{"formula": "amorphous HfO2 with a Ta3Re metal gate", "xc": "ML-DFT (r2SCAN)", "remark": "a learned potential made the glass", "unrelaxed work of separation [J/m²]": 3.41}
{"formula": "SnInZnOx glass (Sn:In:Zn = 83:10:7)", "xc": "ML-DFT (r2SCAN)", "remark": "a learned potential made the glass", "static dielectric constant": 14.8}
{"formula": "P2 Rb2 Se6", "sg": "P2_1/c, #14", "case": "(1 0 -2) face", "xc": "ML-DFT (r2SCAN)", "surface energy [J/m2]": 0.13}
{"formula": "strontium aluminum rhodium oxide SrAlRhO4", "sg": "Pnma, #62", "case": "(1 1 2) face", "xc": "ML-DFT (r2SCAN)", "surface energy [J/m2]": 1.55}
{"formula": "zinc metal", "sg": "I4_1/a, #88", "case": "zinc diffusion via vacancies, path: the easiest", "xc": "ML-r2SCAN on a learned potential's paths", "migration barrier [eV]": 0.19}
{"formula": "rubidium barium hafnium nitride RbBaHf6N9", "sg": "Imm2, #44", "xc": "ML-G0W0 with spin-orbit coupling", "predicted band gap [eV]": 2.74}
{"formula": "ruthenium scandium phosphide RuScP", "sg": "F-43m, #216", "xc": "ML-DFT (r2SCAN)", "phonon-limited resistivity at 300 K [μΩ cm]": 52}
{"formula": "Nb3RhB7", "sg": "Cmcm", "xc": "ML-DFT (r2SCAN)", "plasma frequency [eV]": 3.64}
{"formula": "C5H6ClN3O", "sg": "P-1, #2", "xc": "ML-r2SCAN+rVV10", "hole mass [m_e]": 6.3}
{"formula": "K-Au-Cd compound KAu2Cd3", "sg": "P6/mmm, #191", "xc": "ML-DFT (PBEsol)", "phonon-limited resistivity at 300 K [μΩ cm]": 15.6}
{"formula": "Ba-In-Sn compound Ba2In5Sn3", "sg": "Ibam, #72", "xc": "ML-DFT (r2SCAN)", "plasma frequency [eV]": 4.03}
{"formula": "cesium rubidium potassium bromide Cs2Rb3KBr6", "sg": "P-1, #2", "xc": "ML-hybrid DFT (HSE06)", "predicted band gap [eV]": 5.46}